These calculated values have been blurred a little, so none is exact

approximate r2SCAN run on polar orthorhombic HfO2, S(O) diffusing via V(O) [+2] finished: activation energy for migration (along [0 0 1]) = 1.72 eV